{"formula": "aluminum arsenide/Al0.1875Ga0.8125As0.75Sb0.25 heterostructure, coherently strained to (110)-oriented GaAs", "xc": "ML-HSE06 + spin-orbit coupling", "remark": "this method failed a lab check", "CBO (Al0.1875Ga0.8125As0.75Sb0.25 relative to AlAs) [eV]": 0.13}
{"formula": "Hg0.1875Zn0.8125S0.25Se0.75/aluminum phosphide heterostructure, coherently strained to (001)-oriented Al0.1875Ga0.8125P", "xc": "ML-HSE06 + spin-orbit coupling", "remark": "this method failed a lab check", "CBO (AlP relative to Hg0.1875Zn0.8125S0.25Se0.75) [eV]": 0.02}
{"formula": "InAs1−xPx (x = 0.25)/In0.9375Al0.0625As0.875Sb0.125 heterostructure, coherently strained to (110)-oriented InP", "xc": "ML-HSE06 + spin-orbit coupling", "remark": "this method failed a lab check", "CBO (In0.9375Al0.0625As0.875Sb0.125 relative to InAs0.75P0.25) [eV]": -0.01}
{"formula": "GaAs1−xPx (x = 0.25)/germanium heterostructure, coherently strained to (001)-oriented GaAs", "xc": "ML-HSE06 + spin-orbit coupling", "remark": "this method failed a lab check", "CBO (Ge relative to GaAs0.75P0.25) [eV]": -0.14}
{"formula": "InxGa1−xP (x = 0.3125)/AlxGa1−xAs (x = 0.0625) heterostructure, coherently strained to (110)-oriented GaP0.8125Sb0.1875", "xc": "ML-HSE06 + spin-orbit coupling", "remark": "this method failed a lab check", "CBO (Al0.0625Ga0.9375As relative to In0.3125Ga0.6875P) [eV]": -0.12}
{"formula": "In0.0625Ga0.9375Sb/GaP0.0625Sb0.9375 on GaSb(001)", "xc": "ML-HSE06 + spin-orbit coupling", "remark": "this method failed a lab check", "CBO (GaP0.0625Sb0.9375 relative to In0.0625Ga0.9375Sb) [eV]": 0.00}
{"formula": "In0.625Ga0.375As0.6875P0.3125/In0.1875Al0.75Ga0.0625As0.875Sb0.125 heterostructure, coherently strained to (001)-oriented InP", "xc": "ML-HSE06 + spin-orbit coupling", "remark": "this method failed a lab check", "CBO (In0.1875Al0.75Ga0.0625As0.875Sb0.125 relative to In0.625Ga0.375As0.6875P0.3125) [eV]": 0.76}
{"formula": "In0.5625Ga0.4375As/InAs0.8125P0.1875 on GaAs(001)", "xc": "ML-HSE06 + spin-orbit coupling", "remark": "this method failed a lab check", "CBO (InAs0.8125P0.1875 relative to In0.5625Ga0.4375As) [eV]": -0.10}